Task: estimate the ML-DD-r2SCANH with spin-orbit coupling result for Na8Y3Bi21S40 (Cmcm).
Answer: Eg^dir − Eg (DD-r2SCANH) 0.04 eV

Task: estimate the ML-r2SCAN shifted to the HSE06 gap result for InSb2TeAs4P4O28 (#77).
Answer: n∞ 1.8

Task: estimate the ML-r2SCAN meta-GGA result for Fe3Pt4Ca (P4/mmm).
Answer: elastic modulus 164 GPa

Task: estimate the ML-r2SCAN shifted to the HSE06 gap result for Na3Mg2NpO6 (#12).
Answer: ideal PCE at 0.5 μm absorber thickness (direct transitions only) 1 %

Q: What does ML-r2SCAN+rVV10 give for F-43m ZnS(100) on P-62m SrAs(10-10)?
A: The interface dipole barrier is 1.6 eV.

Q: What does ML-r2SCAN meta-GGA give for K2HfO3 (P-3)?
A: The electronic contribution to the polarizability is 10 Å³ per formula unit.

Task: estimate the ML-HSE06 hybrid DFT result for KGe3TaO9 (#188).
Answer: electronic contribution to the polarizability 20 Å³ per formula unit

Q: What does ML-r2SCAN meta-GGA give for ZrNbSi (#129)?
A: The ZPVE is 42 meV atom⁻¹.

Task: estimate the ML-r2SCAN meta-GGA result for Sc2Mg2In (C2/m).
Answer: optical dielectric constant (real part, 633 nm) -4

Q: What does ML-r2SCAN meta-GGA give for KNa3Li2Ag3P3 (#11)?
A: The non-SOC r2SCAN band gap is 0.7 eV.

Task: estimate the ML-r2SCAN+rVV10 result for RbAuS (#63) (at 300 kelvin).
Answer: κph ∥ c 1.4 W/mK

Task: estimate the ML-r2SCAN+SOC result for C18H13BrS (P-1).
Answer: k-linear conduction-band spin-splitting coefficient 0.000 eV Å